Output of a DFT surrogate (not calculations)

## Hf6Nb6Zn7Co32Si7 in C2/m
ML-r2SCAN meta-GGA results
stiffness coefficient c12: 127 GPa

## tetragonal PtO
ML-r2SCAN meta-GGA results
stiffness coefficient c12: 140 GPa